# Approximate values from a learned model for materials that may not exist (not simulated directly)

## RuC4O4I2 (C2/c)
ML-r2SCAN+rVV10 shifted to the HSE06 gap results
real part of the complex refractive index at 589 nm: 2.11

## CaF6Zr (R-3m, rhombohedral)
ML-r2SCAN shifted to the HSE06 gap + SOC results
real part of the complex refractive index at 589 nm: 1.44

## FHNaO4PSn (Pnma, orthorhombic)
ML-r2SCAN+rVV10 shifted to the HSE06 gap results
real part of the complex refractive index at 589 nm: 1.76

## AgBSe2 (C2/c)
ML-r2SCAN shifted to the HSE06 gap results
real part of the complex refractive index at 589 nm: 3.00

## I6K2LaTl (R3, rhombohedral)
ML-r2SCAN+rVV10 shifted to the HSE06 gap results
real part of the complex refractive index at 589 nm: 1.96

## CrGeMgS14Sb6 (P1, triclinic)
ML-r2SCAN shifted to the HSE06 gap results
real part of the complex refractive index at 589 nm: 3.13

## SeSr (P3m1, trigonal)
ML-r2SCAN+rVV10 shifted to the HSE06 gap results
real part of the complex refractive index at 589 nm: 2.26

## CaK4O12P4Zn (P42mc, tetragonal)
ML-r2SCAN shifted to the HSE06 gap results
real part of the complex refractive index at 589 nm: 1.61

## FeO6Ti2V (R3, rhombohedral)
ML-r2SCAN+U shifted to the HSE06 gap results
real part of the complex refractive index at 589 nm: 2.99

## KO2RbSeSi (C2/m, monoclinic)
ML-r2SCAN+rVV10 shifted to the HSE06 gap results
real part of the complex refractive index at 589 nm: 1.76

## CsBa2Cr2F11 (I4/mmm)
ML-r2SCAN+U shifted to the HSE06 gap results
real part of the complex refractive index at 589 nm: 1.51

## Be9N2O6 (P63/mmc, hexagonal)
an ML model of an independent-particle absorption spectrum (r2SCAN+rVV10, shifted to HSE06's gap) results
real part of the complex refractive index at 589 nm: 1.80

## BrClHY (P-3m1, trigonal)
ML-r2SCAN+rVV10 shifted to the HSE06 gap results
real part of the complex refractive index at 589 nm: 2.07

## CuGd6K2O12Sr (Fmmm, orthorhombic)
ML-r2SCAN shifted to the HSE06 gap results
real part of the complex refractive index at 589 nm: 1.92

## CuLaSeSrTe2 (P-1, triclinic)
ML-r2SCAN+rVV10 shifted to the HSE06 gap results
real part of the complex refractive index at 589 nm: 3.19

## HN10NpP3Sc3 (P-3m1, trigonal)
ML-r2SCAN shifted to the HSE06 gap results
real part of the complex refractive index at 589 nm: 2.44